At the ML-r2SCAN meta-GGA level, Yb2GeO3Cl2 (space group I4/m) (at 300 K) shows a tunnelling contribution as a percentage of thermal conductivity of 20.5.
According to ML-r2SCAN meta-GGA, LiScCl4 (space group I41/a) (at 300 K) has a tunnelling contribution as a percentage of thermal conductivity of 25.7.
At the ML-r2SCAN meta-GGA level, tetragonal Pd2Nd2O5 (space group P42/m) (300 K) shows a tunnelling contribution as a percentage of thermal conductivity of 3.6.
According to ML-r²SCAN+rVV10, orthorhombic ZnDyRbSe3 (space group Cmcm) (300 K) has a tunnelling contribution as a percentage of thermal conductivity of 6.0.
At the ML-r2SCAN meta-GGA level, Ca2OSe (space group Cmc21) (at 300 K) shows a tunnelling contribution as a percentage of thermal conductivity of 4.1.
At the ML-r2SCAN meta-GGA level, CaZn2As2 (space group P-3m1) (at 300 K) shows a tunnelling contribution as a percentage of thermal conductivity of 3.0.
According to ML-r2SCAN meta-GGA, CaCuP2O7 (space group P21/c) (at 300 K) has a tunnelling contribution as a percentage of thermal conductivity of 18.3.
At the ML-r2SCAN meta-GGA level, rhombohedral LuB6O12H3 (space group R3c) (300 K) shows a tunnelling contribution as a percentage of thermal conductivity of 17.3.
According to ML-r2SCAN meta-GGA, orthorhombic Mo3CaCs2P4O21 (space group Pnma) (300 K) has a tunnelling contribution as a percentage of thermal conductivity of 46.4.
At the ML-r2SCAN meta-GGA level, weberite InCuNa2F7 (300 K) shows a tunnelling contribution as a percentage of thermal conductivity of 41.6.
At the ML-r²SCAN+rVV10 level, tetragonal GaAgAt4 (space group I-4) (300 K) shows a tunnelling contribution as a percentage of thermal conductivity of 16.6.
At the ML-r2SCAN meta-GGA level, rhombohedral SnSrF6 (space group R-3) (300 K) shows a tunnelling contribution as a percentage of thermal conductivity of 30.8.
At the ML-r2SCAN meta-GGA level, monoclinic GdCd2SbO6 (space group P21/c) (300 K) shows a tunnelling contribution as a percentage of thermal conductivity of 20.2.
At the ML-r2SCAN meta-GGA level, monoclinic ordered Mg2GeSe3.5S0.5 (space group C2/c) (300 K) shows a tunnelling contribution as a percentage of thermal conductivity of 13.3.
At the ML-r2SCAN meta-GGA level, rhombohedral BPH6 (space group R3) (300 K) shows a tunnelling contribution as a percentage of thermal conductivity of 14.4.
According to ML-r2SCAN meta-GGA, Li3Sr2NbN4 (space group Pnnm) (at 300 K) has a tunnelling contribution as a percentage of thermal conductivity of 18.6.
At the ML-r2SCAN meta-GGA level, orthorhombic TmGdO3 (space group Pnma) (300 K) shows a tunnelling contribution as a percentage of thermal conductivity of 26.2.
At the ML-r2SCAN meta-GGA level, cubic AlAgAs4O8 (space group F-43m) (300 K) shows a tunnelling contribution as a percentage of thermal conductivity of 37.0.
According to ML-r2SCAN meta-GGA, orthorhombic Y2CaO4 (space group Pnma) (300 K) has a tunnelling contribution as a percentage of thermal conductivity of 21.2.
According to ML-r2SCAN meta-GGA, triclinic AgZr2YCa2AsO12 (space group P-1) (300 K) has a tunnelling contribution as a percentage of thermal conductivity of 18.6.
According to ML-r²SCAN+rVV10, cubic potassium bromide (space group Pm-3m) (300 K) has a tunnelling contribution as a percentage of thermal conductivity of 8.1.
According to ML-r²SCAN+rVV10, hexagonal Bi4KO6I (space group P6/mmm) (300 K) has a tunnelling contribution as a percentage of thermal conductivity of 10.5.
At the ML-r²SCAN+U level, cubic FeCa2AsO6 (space group Fm-3m) (300 K) shows a tunnelling contribution as a percentage of thermal conductivity of 13.2.
According to ML-r²SCAN+rVV10, trigonal Y2GeCl2 (space group P-3m1) (300 K) has a tunnelling contribution as a percentage of thermal conductivity of 1.6.